Approximate values: calculated results with some random noise added.

Going by approximate PBE0, the metastable ε(+/2+) − Ev for an O vacancy (V_O) in monoclinic Ga2O3 should be about 3.76 eV.
In the case of the F–Zn complex (F_i–Zn_Ga) in wurtzite GaN (remark: Zn_Ga–F_i can rearrange into a lower defect; F_i can rearrange into a lower defect), the E_bind for neutral pair from neutral constituents (energy cost of separating the pair) from approximate HSE is about 1.4 eV.
Q: What is the approximate r2SCAN (Ansatz, on VASP's structure) segregation energy relative to the bulk for substitutional B on Si site 1 (1 Ge and 3 Si neighbors) in layer 3 of the a-Ti0.50(Si,Ge)0.50/Si0.5Ge0.5 interface (sample 13)? A: -0.24 eV.
According to approximate HSE, the Ec − ε(0/2+) for the O–O complex (O_As–O_As) in zinc-blende GaAs (F-43m, cubic) (remark: the host may rearrange around O_As–O_As(0)) equals 1.36 eV.
We consider the P–As complex (P_Ge–As_Si) in zinc-blende SiGe (F-43m, cubic, long-range-ordered alloy) (remark: As_Si–P_Ge(+2) can rearrange into a lower defect; As_Si–P_Ge can rearrange into a lower defect), for which the approximate HSE ε(+/2+) − Ev is 0.3 eV.
The value we adopt for the approximate r²SCAN relative energy E_rel at the antimony site in the 1st atomic plane of GaSb (main interface site taken as zero) of Bi replacing Sb at the interface between InAs and the GaSb(001) substrate (1.33 x 10^14 cm^-2) is about 0.02 eV.
The approximate HSE prediction for the E_bind for Ti_Si^{0} + F_i^{-} -> (Ti_Si-F_i)^{-} (energy cost of separating the pair) of Ti on Si's site next to interstitial F in 4H-SiC (P63mc) is 0.78 eV.
In this work, the φBn for a ScSe contact on 4H-SiC(0001) (remark: this method failed its lab check) at the approximate r2SCAN with HSE06 band edges level is about 1.39 eV.
Modelling the vacancy–C complex (V_O–C_O) in alpha-Al2O3 (remark: C_O–v_O(+4) may not be converged) with approximate PBE0, one finds that the metastable ε(3+/4+) − Ev is about 2.8 eV.
The entry for substitutional In on Si site 2 (2 Ge and 2 Si neighbors) in layer 3 of the a-Ti0.50(Si,Ge)0.50/Si0.5Ge0.5 interface (sample 9) records the approximate r2SCAN (VASP, relaxed, k points: 6, spin orbit: False) segregation energy relative to the bulk as -0.78 eV.
